Estimated by a model fitted to DFT

the interface between Nb (110) and C (111) (diamond structure) was studied in estimated r2SCAN+rVV10 (remark: this method failed its lab check), where its reversible work per unit area to separate the interface into two free surfaces equals 2.98 J/m2. an orthorhombic Y3TaO7 (100)/orthorhombic Sr2SnS4 (100) stack was studied in estimated r2SCAN+rVV10, where its work per unit area to separate the interface into two free surfaces equals 1.32 J/m2.